Surrogate-model predictions

{"formula": "monoclinic hafnium zirconium oxide (HfZrO4)", "sg": "Pc", "case": "Ga-Si pair (Ga_{Zr}–Si_{Hf}), long-range-ordered alloy", "xc": "estimated HSE06 hybrid DFT", "remark": "shallow levels aren't counted", "transition level above valence band (-1/-3) [eV]": 5.14}